Machine-learning estimates, not calculations

compound & space group & case & method & remark & result \\
\hline
cubic In2O3 & - & substitutional Zr on the In site as a nearest neighbour of the Y_In substitutional defect & ML-HSE06 & - & fixed-charge binding energy for Y_In(0) + Zr_In(+1) → Y_In–Zr_In(+1) 0.07 eV \\
4H-SiC & P63mc & Al on C's site next to Cl on C's site & estimated HSE06 & - & fixed-charge binding energy for Al_C(-1) + Cl_C(0) → Al_C–Cl_C(-1) 0.47 eV \\
C & Fd-3m & substitutional oxygen on the carbon sublattice paired with selenium on the carbon site & ML-HSE06 & shallow levels aren't counted & 0/-1 charge-state transition energy above the VBM 4.15 eV \\
HfZrO4 & - & N_i(+5), ordered ferroelectric & estimated r2SCAN & - & diffusion barrier 1.19 eV \\
silicon & - & complex of tin on the silicon site and interstitial manganese & estimated HSE06 & - & binding energy (attraction positive) for Sn_Si(0) + Mn_i(0) → Sn_Si–Mn_i(0) 0.1 eV \\
zinc-blende AlAs & F-43m & C on As's site next to interstitial vanadium (V, which isn't a vacancy) & ML-hybrid DFT (HSE06) & - & E$_{bind}$ (E$_F$ at the VBM, > 0 is attractive) 1.09 eV \\
GaN & P63mc & Co(i) [+3], wurtzite & ML-r2SCAN & - & migration barrier 2.14 eV \\
anatase TiO2 & - & As_O-V_O pair in charge state -1 & ML-estimated r2SCAN & - & migration energy 2.79 eV \\
ZrO2 & - & He on interstitial sites in the 0 charge state, tetragonal & ML-predicted r2SCAN & - & activation energy for migration 1.26 eV \\
SiO2 & P3221 & C migration by the interstitial mechanism, α-quartz, charge -2 & surrogate r2SCAN & - & migration energy 1.99 eV \\
α-Al2O3 & R-3c & Sc_Al-Sc_Al complex & ML-estimated HSE06 & shallow levels aren't counted & location of ε(0/-1) above the valence band edge 7.45 eV \\
InGaZnO4 & P2/m & As on O's site next to Li on Zn's site, an ordered alloy & surrogate HSE06 & - & binding energy (positive if they attract) (As_O(+5) + Li_Zn(-1) → As_O–Li_Zn(+4)) 3.09 eV \\
diamond-cubic Ge & - & Si on Ge's site next to Te on Ge's site & ML-HSE06 & - & binding energy (positive if they attract) (Si_Ge(0) + Te_Ge(+2) → Si_Ge–Te_Ge(+2)) -0.08 eV \\
HfO2 & Pca21 & substitutional Se on the O site and a single Cr interstitial on neighbouring sites & surrogate HSE06 & - & energy lowering upon pairing, Se_O(0) + Cr_i(-1) → Se_O–Cr_i(-1) 0.62 eV \\
zinc-blende GaAs & F-43m & Se on As's site next to a vacancy of As & estimated HSE06 & - & neutral-state association energy 1.3 eV \\
bulk 2H-MoS2 & - & one F atom in an interstitial position adjacent to substitutional N on the S site & ML-predicted HSE06 & - & binding energy (positive if they attract) (between neutral defects) 0.29 eV \\
wurtzite AlN & - & interstitial Co next to interstitial Ni & ML-estimated HSE06 & - & binding energy evaluated at the conduction band's bottom 0.7 eV \\
cubic Y2O3 & - & nearest-neighbor pair of Zr on the Y site and Mg substituting for Y & ML-estimated HSE06 & - & binding energy with the Fermi level at mid-gap 0.39 eV \\
cubic BN & - & Al on B's site next to Ga on N's site & estimated HSE06 & - & complex binding energy for total charge -2 -0.08 eV \\
sinoite (Si2N2O) & - & single Al atom replacing Si directly beside the Ge_Si substitutional defect & ML-estimated HSE06 & shallow levels aren't counted & +1/0 charge-state transition energy above the VBM 0.02 eV \\
argutite (germanium dioxide) & - & complex formed by interstitial vanadium and Ge-site Fe & estimated HSE06 & - & binding energy for Fermi level in the middle of the gap (positive = bound) 1.77 eV \\
cuprite (Cu2O) & - & interstitial C paired with In occupying one Cu site at nearest-neighbour distance & ML-estimated HSE06 & - & defect-pair binding energy for In_Cu(+1) + C_i(+1) → In_Cu–C_i(+2) -0.33 eV \\
HfSiO4 & I41/amd & B-on-Si substitution with the Cu interstitial as its nearest neighbour & ML-predicted HSE06 & shallow levels aren't counted & transition level above valence band (0/-2) 6.34 eV \\
SnO & P4/nmm & interstitial Fe diffusion, tetragonal, charge 0 & ML-estimated HSE06 & - & rate-limiting migration barrier 0.6 eV \\
rutile SnO2 & - & Y_Sn–V_Sn complex with charge -5 & ML-r2SCAN & - & long-range migration barrier 2.61 eV \\
β-Si3N4 & - & complex of an extra, interstitial Be atom and an extra, interstitial Si atom & ML-predicted HSE06 & shallow levels aren't counted & +4/+2 thermodynamic level (from VBM) 1.35 eV \\
fluorite CeO2 & - & one Zr atom in place of a host Ce atom and Ga substituting for Ce side by side & ML-HSE06 & - & binding energy, neutral complex from neutral partners 0.41 eV \\
zinc-blende ZnSe & - & complex of a single Se vacancy and a single F interstitial at nearest-neighbour separation & ML-HSE06 & - & binding energy (positive if they attract) (v_Se(+2) + F_i(-1) → v_Se–F_i(+1)) 1.48 eV \\
wurtzite ZnO & - & C_O-H_i pair & ML-estimated HSE06 & - & complex binding energy, C_O(+2) + H_i(+1) → C_O–H_i(+3) -0.4 eV \\
SiGe, ordered as zinc blende (the real alloy is random) & - & B substituting for Si beside an Al atom occupying a Ge site & ML-HSE06 & - & complex binding energy with E_F at the valence band's top -0.1 eV \\
La2O3 & P-3m1 & S on interstitial sites, q = 0, hexagonal & ML-predicted r2SCAN & - & migration barrier 0.86 eV \\
β-Ga2O3 & - & Al on Ga's site next to B on Ga's site & surrogate HSE06 & - & binding energy (positive if they attract) (Al_Ga(0) + B_Ga(+1) → Al_Ga–B_Ga(+1)) 0.04 eV \\